- trigonal Ag6SiO4(WO4) (P321, trigonal): ML-r2SCAN elastic constant (C11) 106 GPa
- orthorhombic Sr2Pd2In (Immm, orthorhombic): ML-r2SCAN+rVV10 elastic constant (C11) 99 GPa
- YbFeC (P42/mmc): ML-r2SCAN elastic constant (C11) 250 GPa
- NNb4Ti8 (F-43m): ML-r2SCAN elastic constant (C11) 205 GPa
- Fe2Ti3S (Pm): ML-r2SCAN elastic constant (C11) 232 GPa
- monoclinic YHfF7 (P2_1, monoclinic): ML-r2SCAN elastic constant (C11) 107 GPa
- orthorhombic LaIrV4 (Pmma, orthorhombic): ML-r2SCAN elastic constant (C11) 181 GPa
- monoclinic Ca2GaGe (P2_1/m, monoclinic): ML-r2SCAN elastic constant (C11) 100 GPa
- orthorhombic Hf10Si7 (P2_12_12_1, orthorhombic): ML-r2SCAN elastic constant (C11) 285 GPa
- cubic BaThMg4 (F-43m, cubic): ML-r2SCAN elastic constant (C11) 59 GPa
- orthorhombic YPtGe2 (Cmcm, orthorhombic): ML-r2SCAN elastic constant (C11) 147 GPa
- monoclinic Sr5In4 (C2/m, monoclinic): ML-r2SCAN elastic constant (C11) 41 GPa